Estimated by a model fitted to DFT

## hexagonal lanthanum oxide, substitutional sulfur impurity at the oxygen site paired with potassium in an interstitial position
estimated HSE06 results
pair binding energy ((S_O–Kᵢ) (q = +5) from S_O (q = +4) + Kᵢ (q = +1), isolated defects minus complex): -0.25 eV

## zinc blende gallium arsenide (space group F4̄3m, #216), substitutional copper impurity at the gallium site paired with a substitutional nickel impurity at the gallium site
ML-HSE06 results
pair binding energy ((Cu_Ga–Ni_Ga) (q = -2) from Cu_Ga (q = -1) + Ni_Ga (q = -1), isolated defects minus complex): -0.11 eV

## w-aluminum nitride, substitutional carbon impurity at the aluminum site paired with a substitutional lithium impurity at the aluminum site
surrogate HSE06 results
remark: shallow levels aren't counted
(3−/−) thermodynamic transition level above the valence band edge: 5.08 eV

## wurtzite zinc oxide, sodium in an interstitial position paired with nickel in an interstitial position
ML-HSE06 results
remark: shallow levels aren't counted
(+/2+) thermodynamic transition level below the conduction band edge: 0.77 eV